Machine-learning estimates, not calculations

{"compound": "β-Si3N4", "space_group": "P63/m, hexagonal", "system": "Fe at an interstitial site paired with a S-for-N substitution", "method": "ML-predicted HSE06", "remark": "shallow levels aren't counted", "(0/−) defect level above the top of the valence band [eV]": 4.22}
{"compound": "baddeleyite-type HfO2", "system": "Mo-for-Hf substitution paired with a Ba-for-Hf substitution", "method": "ML-estimated HSE06", "remark": "shallow levels aren't counted", "(0/−) defect level above the top of the valence band [eV]": 3.15}
{"compound": "monoclinic ZrO2", "space_group": "P21/c", "system": "Fe on Zr's site next to Mg on Zr's site", "method": "ML-HSE06", "association energy for (Fe_Zr-Mg_Zr)^{+} from Fe_Zr^{+} + Mg_Zr^{0} (energy released on pairing) [eV]": 0.49}
{"compound": "2H-MoS2", "space_group": "P63/mmc", "system": "Se on S's site next to Zr on Mo's site", "method": "ML-HSE06", "association energy for EF at midgap (energy released on pairing) [eV]": -0.06}
{"compound": "hexagonal La2O3", "space_group": "P-3m1, trigonal", "system": "Na at an interstitial site paired with a Mg-for-La substitution", "method": "ML-HSE06", "remark": "shallow levels aren't counted", "(0/−) defect level below the bottom of the conduction band [eV]": 0.05}
{"compound": "diamond-cubic Ge", "system": "interstitial Sb (Sb_i) diffusion, q = +1", "method": "surrogate HSE06", "migration barrier [eV]": 1.05}
{"compound": "diamond cubic Si", "space_group": "Fd-3m", "system": "Ge on Si's site next to interstitial Cl", "method": "ML-predicted HSE06", "remark": "shallow levels aren't counted", "(+/0) defect level above the top of the valence band [eV]": 1.07}
{"compound": "α-Al2O3", "system": "Sc-for-Al substitution paired with a C-for-Al substitution", "method": "ML-predicted HSE06", "association energy for (C_Al-Sc_Al)^{3+} from C_Al^{3+} + Sc_Al^{0} (energy released on pairing) [eV]": 0.61}
{"compound": "wurtzite ZnO", "space_group": "P63mc", "system": "Na on Zn's site next to Na on Zn's site", "method": "ML-estimated HSE06", "remark": "shallow levels aren't counted", "(−/2−) defect level above the top of the valence band [eV]": 0.49}
{"compound": "fluorite CaF2", "system": "C at an interstitial site paired with a Hf-for-Ca substitution", "method": "estimated HSE06", "association energy for EF at midgap (energy released on pairing) [eV]": 0.56}
{"compound": "2H-WSe2", "system": "S-for-Se substitution paired with a Cl-for-Se substitution", "method": "estimated HSE06", "association energy for (Cl_Se-S_Se)^{+} from Cl_Se^{+} + S_Se^{0} (energy released on pairing) [eV]": 0.08}
{"compound": "cubic Y2O3", "system": "Zr-for-Y substitution paired with a Sc-for-Y substitution", "method": "estimated HSE06", "association energy for (Sc_Y-Zr_Y)^{+} from Sc_Y^{0} + Zr_Y^{+} (energy released on pairing) [eV]": 0.1}
{"compound": "indium gallium zinc oxide (InGaZnO4)", "space_group": "P2/m, monoclinic", "system": "W-for-Ga substitution paired with an As-for-Ga substitution, chemically ordered alloy", "method": "ML-predicted HSE06", "association energy for (As_Ga-W_Ga)^{4+} from As_Ga^{2+} + W_Ga^{2+} (energy released on pairing) [eV]": -1.08}
{"compound": "4H-SiC", "system": "B-for-C substitution paired with an Ag-for-Si substitution", "method": "ML-estimated HSE06", "remark": "shallow levels aren't counted", "(2−/3−) defect level above the top of the valence band [eV]": 2.66}
{"compound": "monoclinic Ga2O3", "system": "N-for-O substitution paired with an Al-for-Ga substitution", "method": "ML-estimated HSE06", "association energy for (Al_Ga-N_O)^{+} from Al_Ga^{0} + N_O^{+} (energy released on pairing) [eV]": -0.15}
{"compound": "h-BN", "space_group": "P63/mmc, hexagonal", "system": "Sr-for-B substitution paired with a Si-for-B substitution", "method": "ML-estimated HSE06", "remark": "shallow levels aren't counted", "(2+/+) defect level above the top of the valence band [eV]": 0.62}
{"compound": "rutile SnO2", "space_group": "P42/mnm, tetragonal", "system": "Ta-for-Sn substitution paired with a P-for-Sn substitution", "method": "surrogate HSE06", "association energy for neutral pair from neutral constituents (energy released on pairing) [eV]": -0.06}
{"compound": "zinc-blende GaAs", "space_group": "F-43m", "system": "Cu on Ga's site next to P on As's site", "method": "ML-HSE06", "remark": "shallow levels aren't counted", "(−/2−) defect level above the top of the valence band [eV]": 0.58}
{"compound": "anatase TiO2", "system": "K at an interstitial site paired with a Lu-for-Ti substitution", "method": "estimated HSE06", "association energy for (Lu_Ti-K_i)^{0} from Lu_Ti^{-} + K_i^{+} (energy released on pairing) [eV]": 0.08}
{"compound": "zinc-blende CdTe", "system": "migration of the Si_Cd–V_Cd pair, q = -2", "method": "surrogate r2SCAN", "migration barrier [eV]": 1.71}
{"compound": "bixbyite In2O3", "space_group": "Ia-3, cubic", "system": "Y-for-In substitution paired with a S-for-O substitution", "method": "surrogate HSE06", "association energy for neutral pair from neutral constituents (energy released on pairing) [eV]": -0.21}
{"compound": "CuAu-I ordered GaInAs2", "space_group": "P-4m2, tetragonal", "system": "Zn-for-Ga substitution paired with a Sr-for-In substitution, chemically ordered alloy", "method": "surrogate HSE06", "association energy for (Sr_In-Zn_Ga)^{2-} from Sr_In^{-} + Zn_Ga^{-} (energy released on pairing) [eV]": -0.33}
{"compound": "hafnium zirconium oxide (HfZrO4)", "space_group": "Pc, monoclinic", "system": "interstitial O paired with a Mg-for-Zr substitution, chemically ordered alloy", "method": "estimated HSE06", "remark": "shallow levels aren't counted", "(2−/4−) defect level above the top of the valence band [eV]": 2.62}
{"compound": "orthorhombic YF3", "system": "interstitial Sn (Sn_i) diffusion, q = +4", "method": "ML-HSE06", "migration barrier [eV]": 2.09}
{"compound": "ZnTe", "space_group": "F-43m", "system": "P on Zn's site next to Sc on Zn's site", "method": "estimated HSE06", "association energy for EF at the VBM (energy released on pairing) [eV]": -0.03}
{"compound": "zircon-type HfSiO4", "system": "W-for-Si substitution paired with a C-for-Si substitution", "method": "ML-estimated HSE06", "association energy for (C_Si-W_Si)^{0} from C_Si^{0} + W_Si^{0} (energy released on pairing) [eV]": 0.38}
{"compound": "wurtzite AlN", "space_group": "P63mc, hexagonal", "system": "O-for-N substitution paired with a Ga-for-N substitution", "method": "surrogate HSE06", "association energy for neutral pair from neutral constituents (energy released on pairing) [eV]": 2.57}
{"compound": "bixbyite Sc2O3", "system": "migration of the Ta_Sc–V_Sc pair, q = -1", "method": "ML-estimated r2SCAN", "migration barrier [eV]": 3.3}
{"compound": "cubic ZnS", "system": "I-for-S substitution paired with an Al-for-Zn substitution", "method": "ML-predicted HSE06", "remark": "shallow levels aren't counted", "(2+/0) defect level below the bottom of the conduction band [eV]": 0.79}
{"compound": "zircon-type ZrSiO4", "system": "Mg-for-Si substitution paired with a Hf-for-Zr substitution", "method": "ML-predicted HSE06", "association energy for (Hf_Zr-Mg_Si)^{2-} from Hf_Zr^{0} + Mg_Si^{2-} (energy released on pairing) [eV]": 0.18}
{"compound": "alpha-quartz SiO2", "space_group": "P3221", "system": "interstitial Cu next to interstitial H", "method": "estimated HSE06", "association energy for (Cu_i-H_i)^{2-} from Cu_i^{-} + H_i^{-} (energy released on pairing) [eV]": -0.35}
{"compound": "2H-WS2", "system": "Be-for-W substitution paired with an As-for-S substitution", "method": "ML-HSE06", "remark": "shallow levels aren't counted", "(−/2−) defect level above the top of the valence band [eV]": 1.03}